# Approximate values from a learned model (not calculations)

When LuCl3 (space group P-1) is calculated with ML-HSE06, the electronic dielectric constant is 2.88.